At the ML-DFT-r2SCAN level, AlPd14Ru7Au8 (space group Imma) shows an absorptive part of the interband relative permittivity at 1.25 eV of 48.1.

According to ML-DFT-r2SCAN, TmPtIn (space group P-62m) has an absorptive part of the interband relative permittivity at 1.25 eV of 18.8.

According to ML-DFT-r2SCAN, La8GaIn2 (space group Immm) has an absorptive part of the interband relative permittivity at 1.25 eV of 40.3.

According to ML-DFT-r2SCAN, ZrIr3Ge2 (space group P6/mmm) has an absorptive part of the interband relative permittivity at 1.25 eV of 20.5.

At the ML-DFT-r2SCAN level, MnCo2Cu15P (space group C2/m) shows an absorptive part of the interband relative permittivity at 1.25 eV of 37.3.

At the ML-DFT-r2SCAN level, Sc6SbN4 (space group Cmcm) shows an absorptive part of the interband relative permittivity at 1.25 eV of 17.4.

At the ML-DFT-r2SCAN level, LaCu2GaSi (space group I4mm) shows an absorptive part of the interband relative permittivity at 1.25 eV of 14.9.

At the ML-DFT-r2SCAN level, Ce2Nd3Y10 (space group R3m) shows an absorptive part of the interband relative permittivity at 1.25 eV of 32.1.